Surrogate-model predictions

Within ML-estimated r2SCAN+rVV10, P63/mmc Sc2O2S(0001) on R3m Sb2TeSe2(0001) is found to have a work of separation per unit area of 0.27 J/m2. As2O5(100) [P212121] on an AuBr(001) [P42/ncm] substrate was studied in ML-estimated r2SCAN+rVV10, where its work of separation per unit area equals 0.34 J/m2.